Calculated results with some random noise added

## HfO2 [Pca21], nitrogen on the oxygen site paired with silicon substituting for hafnium
approximate HSE06 results
binding energy (positive if they attract) (between neutral defects): 0.39 eV

## cubic BAs [F-43m], As on the B site
approximate HSE06 results
thermodynamic +2/+1 level above the valence band: 1.06 eV

## Hf0.5Zr0.5O2 in hafnia's polar orthorhombic form, with Hf and Zr in alternate (001) planes, Al on Zr's site next to Ta on Hf's site
approximate HSE06 results
remark: some electrons of Al_Zr–Ta_Hf(-3) may be the host's own; some electrons of Al_Zr–Ta_Hf(-4) may be the host's own
distance of the -3/-4 level below the conduction band: 0 eV

## α-quartz SiO2, complex of an interstitial O atom and an extra O atom between lattice sites at nearest-neighbour separation
approximate HSE06 results
binding energy in the neutral charge state: 2.04 eV

## crystalline InGaZnO4, with Ga and Zn ordered in rows, nearest-neighbour configuration of a single Sn atom replacing Ga and the N-on-O substitution
approximate HSE06 results
binding energy (positive if they attract) (N_O(0) + Sn_Ga(+1) → N_O–Sn_Ga(+1)): 0.22 eV

## hexagonal GaN, nearest-neighbour pair of C at a site normally held by Ga and interstitial N
approximate HSE06 results
charge-conserving binding energy for C_Ga(+1) + N_i(-1) → C_Ga–N_i(0): 3.77 eV

## diamond cubic Si [Fd-3m], Zn at a site normally held by Si and the Co_i defect on neighbouring sites
approximate HSE06 results
binding energy (positive if they attract) (Zn_Si(0) + Co_i(+1) → Zn_Si–Co_i(+1)): 0.92 eV

## 2H-WSe2, Mo on W's site next to P on Se's site
approximate HSE06 results
binding energy (positive if they attract) (between neutral defects): 0.49 eV

## zinc-blende GaAs, gallium in place of one arsenic atom next to a hydrogen interstitial
approximate HSE06 results
charge-neutral pair binding energy: 2.33 eV

## rutile SnO2, Zn on Sn's site next to a vacancy of O
approximate HSE06 results
transition level above valence band (+2/+1): -0.24 eV

## alpha-Al2O3 [R-3c], Si_Al-O_i complex
approximate HSE06 results
+2/+1 level relative to the VBM: 0.59 eV

## wurtzite AlN, B on Al's site next to Sc on Al's site
approximate HSE06 results
complex binding energy for total charge +1: 0.02 eV